{"formula": "bilayer of LaCl2", "xc": "ML-r²SCAN+rVV10", "remark": "this method failed a lab check", "energy per unit area required to separate the layers [J/m2]": 0.211}
{"formula": "Ir (001)/ZnO (10−10) (wurtzite type) stack", "xc": "ML-r²SCAN+rVV10", "remark": "this method failed a lab check", "reversible work per unit area to separate the interface into two free surfaces [J/m2]": 2.21}